Estimates, from a fitted model

compound | ML-estimated coefficient of linear thermal expansion [×10⁻⁶ K⁻¹]
Se$_{0.85}$Te$_{0.15}$O$_{2}$: 21.9
KCr(SiO$_{3}$)$_{2}$ (space group No. 15): 9.6
Pd$_{0.7}$Au$_{0.3}$ (space group No. 225): 12.5
ErV$_{4}$HO$_{12}$: 6.8
CaSiO$_{4}$: 9.6
Sr$_{2}$DyNbO$_{6}$: 8.5
W$_{0.8}$Ge$_{0.2}$Se$_{2}$: 9.2
K$_{7}$Fe$_{3}$O$_{8}$: 20.8
CsDy2CuSe4: 15.3
Zr$_{10}$Cu$_{6}$C: 10.3
Al$_{2.01}$SiO$_{1.04}$F$_{4.96}$H$_{0.43}$: 15.6